Surrogate-model predictions

With surrogate r2SCAN+rVV10, we obtain for Fddd TiGe2(111) on P21/c SrNb2O6(011) (remark: this method failed a lab check: work of separation) a work of separation of 0.72 J/m².